Estimated by a model fitted to DFT

When the TiTc(110)/TaAs(103) interface is calculated with surrogate r2SCAN+rVV10, the work per unit area to separate the interface into two free surfaces is 3.74 J m⁻².
When the Hf₂Si(101)/In(101) interface is calculated with surrogate r2SCAN+rVV10, the work per unit area to separate the interface into two free surfaces is 2.32 J m⁻².
When the RuAl(100)/TbHg(100) interface is calculated with surrogate r2SCAN+rVV10, the work per unit area to separate the interface into two free surfaces is 4.45 J m⁻².
When the Ba₂Nb₅O₉(001)/ZnAl₂O₄(100) interface is calculated with surrogate r2SCAN+rVV10 (remark: this method failed a lab check: work of separation), the work per unit area to separate the interface into two free surfaces is 2.2 J m⁻².
We ran surrogate r2SCAN+rVV10 on Imma BaAg2(112) on Pm-3m YbIn(110) and found that its work per unit area to separate the interface into two free surfaces is 1.44 J m⁻².
We ran surrogate r2SCAN+rVV10 on Ta(110) on corundum-type In₂O₃(011̄2) (remark: this method failed a lab check: a work of adhesion's change between two substrates) and found that its reversible work per unit area to separate the interface into two free surfaces is 3.67 J m⁻².
We ran surrogate r2SCAN+rVV10 on the Pt(111)/RbLuO₂(101̄4) interface (remark: this method failed a lab check: work of separation) and found that its work per unit area to separate the interface into two free surfaces is 1.16 J m⁻².
When the ZnCl₂(010)/ZrSiO₄(110) interface is calculated with surrogate r2SCAN+rVV10, the work per unit area to separate the interface into two free surfaces is 0.72 J m⁻².
We ran surrogate r2SCAN+rVV10 on the Ba₂Nb₅O₉(001)/LiBr(100) interface (remark: this method failed a lab check: work of separation) and found that its work per unit area to separate the interface into two free surfaces is 0.69 J m⁻².
When P63/mcm Y5Si3(0001) on P63/mmc Nb2GaC(0001) is calculated with surrogate r2SCAN+rVV10, the work per unit area to separate the interface into two free surfaces is 3.65 J m⁻².
When the BaSnO₃(110)/PrScO₃(001) interface is calculated with surrogate r2SCAN+rVV10, the work per unit area to separate the interface into two free surfaces is 3 J m⁻².
We ran surrogate r2SCAN+rVV10 on the Ti₂GaC(0001)/K₃P(0001) interface (remark: this method failed a lab check: work of separation) and found that its work per unit area to separate the interface into two free surfaces is 0.57 J m⁻².
When the AlN(101̄0)/GaO₂H(100) interface is calculated with surrogate r2SCAN+rVV10, the work per unit area to separate the interface into two free surfaces is 1.57 J m⁻².
When Pd(111) on N-ended Ta₂N(112̄1) is calculated with surrogate r2SCAN+rVV10 (remark: this method has passed no lab check, and failed one on pairs that react), the reversible work per unit area to separate the interface into two free surfaces is 3.01 J m⁻².
We ran surrogate r2SCAN+rVV10 on the LaZn(111)/YNiBi(100) interface (remark: this method failed a lab check: work of separation) and found that its work per unit area to separate the interface into two free surfaces is 1.91 J m⁻².
We ran surrogate r2SCAN+rVV10 on the CuInO₂(011̄2)/BaZnOS(110) interface and found that its work per unit area to separate the interface into two free surfaces is 1.49 J m⁻².
We ran surrogate r2SCAN+rVV10 on the SrAl₄O₇(001)/CrSi₂(101̄0) interface and found that its work per unit area to separate the interface into two free surfaces is 1.9 J m⁻².
When the BaCu₂S₂(100)/KHoS₂(0001) interface is calculated with surrogate r2SCAN+rVV10, the work per unit area to separate the interface into two free surfaces is 0.63 J m⁻².
When the Pd₃Sn(100)/FePt(001) interface is calculated with surrogate r2SCAN+rVV10, the work per unit area to separate the interface into two free surfaces is 4.87 J m⁻².
When the SrSn(001)/SnO₂(110) interface is calculated with surrogate r2SCAN+rVV10 (remark: this method failed a lab check: work of separation), the work per unit area to separate the interface into two free surfaces is 1.48 J m⁻².
When the LaH₂(111)/Mo₂C(101) interface is calculated with surrogate r2SCAN+rVV10, the work per unit area to separate the interface into two free surfaces is 2.56 J m⁻².
When the V₃Sn(100)/Ru₇B₃(101̄0) interface is calculated with surrogate r2SCAN+rVV10, the work per unit area to separate the interface into two free surfaces is 5.31 J m⁻².
When the Cu(100)/NiS(101̄1) interface is calculated with surrogate r2SCAN+rVV10, the work per unit area to separate the interface into two free surfaces is 2.12 J m⁻².
When the TaSb₂(101̄)/HfW₂(111) interface is calculated with surrogate r2SCAN+rVV10, the work per unit area to separate the interface into two free surfaces is 3.01 J m⁻².
We ran surrogate r2SCAN+rVV10 on the Ir(111)/MgAu(111) interface and found that its work per unit area to separate the interface into two free surfaces is 3.07 J m⁻².
When the tetragonal MoO₂(001)/Ca₂ZnN₂(001) interface is calculated with surrogate r2SCAN+rVV10 (remark: this method failed a lab check: work of separation), the work per unit area to separate the interface into two free surfaces is 2.15 J m⁻².
When P63/mmc Co(10-10) on Fm-3m HoS(100) is calculated with surrogate r2SCAN+rVV10, the work per unit area to separate the interface into two free surfaces is 2.42 J m⁻².
When the LaMg(100)/BaTe₃(001) interface is calculated with surrogate r2SCAN+rVV10 (remark: this method failed a lab check: work of separation), the work per unit area to separate the interface into two free surfaces is 2.51 J m⁻².
When the Rb₂Te(110)/CaCrO₄(101) interface is calculated with surrogate r2SCAN+rVV10, the work per unit area to separate the interface into two free surfaces is 0.56 J m⁻².
When Cmmm Ta5B6(010) on Pmc21 AlGaN2(010) [wurtzite (10-10)] is calculated with surrogate r2SCAN+rVV10 (remark: this method failed a lab check: work of separation), the work per unit area to separate the interface into two free surfaces is 2.95 J m⁻².
We ran surrogate r2SCAN+rVV10 on Fe(110) on V₂C(110) (remark: this method has passed no lab check, and failed one on pairs that react) and found that its reversible work per unit area to separate the interface into two free surfaces is 4.71 J m⁻².
We ran surrogate r2SCAN+rVV10 on the TiIr₃(111)/Ta₂N(0001) interface and found that its work per unit area to separate the interface into two free surfaces is 6.23 J m⁻².